Machine-learning estimates for materials that may not exist (not first-principles results):

[ML-DFT-r2SCAN] PdSn2 in Pa-3, Sn and Pd on each other's sites, charge: 0: close anti-site pair energy = 1.81 eV
[ML-DFT-r2SCAN] Fe4Pt5B in P1, Fe–Pt exchange defect, charge: 0: close anti-site pair energy = 0.37 eV
[ML-DFT-r2SCAN] Sc2Pt3Al2 in Pbam, Pt–Al exchange defect, charge: 0: close anti-site pair energy = 2.07 eV
[ML-DFT-r2SCAN] HfV3In2C2 in P3m1, In–C exchange defect, charge: 0: close anti-site pair energy = 4.33 eV